Machine-learning estimates, not calculations

monoclinic Nb2Se3(10-1)/cubic Li2S(110) junction by ML-estimated r2SCAN+rVV10 (remark: this method failed a lab check: work of separation) => separation work 0.4 J/m^2
F-43m GaN(111)A on P-3m1 CaMg2As2(0001) by ML-estimated r2SCAN+rVV10 => separation work 1.9 J/m^2
Ca(001) on top of rock salt-type TiC(001) by ML-estimated r2SCAN+rVV10 (remark: this method has passed no lab check, and failed one on pairs that react) => ideal work of separation (W_sep) 1.6 J/m^2
Pm-3m FeCo(110) on Pmmn TaNi3(001) by ML-estimated r2SCAN+rVV10 => separation work 4.5 J/m^2
orthorhombic ScGe(111)/body-centered tetragonal In(101) junction by ML-estimated r2SCAN+rVV10 => separation work 1.2 J/m^2
cubic AcH2(111)/cubic Nb3Pt(111) junction by ML-estimated r2SCAN+rVV10 => separation work 2.8 J/m^2
B2 VTc(100)/cubic YPo(100) junction by ML-estimated r2SCAN+rVV10 => separation work 2.3 J/m^2
Pm-3m BaZrO3(110) on C2/m SrBi2O4(100) by ML-estimated r2SCAN+rVV10 => separation work 0.7 J/m^2
tetragonal HfH2(101)/orthorhombic Pd2B(010) junction by ML-estimated r2SCAN+rVV10 => separation work 2.2 J/m^2
η′-Cu6Sn5(100)/cubic ZrO2(110) junction by ML-estimated r2SCAN+rVV10 (remark: this method failed a lab check: work of separation) => separation work 0.9 J/m^2
cubic Li2Se(111)/cubic Rb2O(111) junction by ML-estimated r2SCAN+rVV10 => separation work 0.6 J/m^2
Pm-3m CoAl(100) on Fm-3m K2SnCl6(100) by ML-estimated r2SCAN+rVV10 (remark: this method failed a lab check: work of separation) => separation work 0.6 J/m^2
trigonal TiSe2(0001)/pyrochlore Bi2Ru2O7(100) junction by ML-estimated r2SCAN+rVV10 => separation work 0.6 J/m^2
tetragonal SrWO4(101)/orthorhombic Sr2Ta2O7(010) junction by ML-estimated r2SCAN+rVV10 => separation work 0.8 J/m^2
I4/mmm TiAl3(101) on I4/m Nb5Se4(100) by ML-estimated r2SCAN+rVV10 => separation work 1.3 J/m^2
Zr(0001) on LaOBr(001) (matlockite structure) by ML-estimated r2SCAN+rVV10 (remark: this method failed a lab check: a work of adhesion's change between two substrates) => ideal work of separation (W_sep) 0.8 J/m^2